Learned estimates of DFT results for materials that may not exist

Q: What does an ML model of a dielectric-dependent hybrid + spin-orbit coupling give for the interface of β-AlxIn1−xGaO3 (x = 0.75) with β-AlGaO3 (substrate: β-Al0.25Ga1.75O3(010)) (remark: this method failed a lab check)?
A: The electron barrier from the first layer into the second is 0.6 eV.

Task: estimate the ML model of a dielectric-dependent hybrid + spin-orbit coupling result for the interface of NaTaxSb1−xO3 (x = 0.75) with KTaxSb1−xO3 (x = 0.75) (substrate: SrTiO3(001)) (remark: this method failed a lab check).
Answer: electron barrier from the first layer into the second -0.4 eV